Q: What does ML-r2SCAN+rVV10 with HSE06 band edges give for Ni(111) deposited on spinel-structured MgGa2O4(001)?
A: The electron barrier height is 1.7 eV.

Q: What does ML-r2SCAN and r2SCAN+rVV10 give for Nb3Tl2AgTe3Cl12 (C2)?
A: The ε(0) is 11.

Q: What does ML-r2SCAN+rVV10 give for a single thorium impurity atom in C (P63/mmc, hexagonal)?
A: The enthalpy of solution from the pure element is 6.1 eV.

Task: estimate the ML-r2SCAN+rVV10 result for P63mc CdSe(11-20) covered by I-42d CuGaS2(110), lattice match 4 (remark: this method failed a lab check).
Answer: interfacial work of separation 0.4 J m⁻²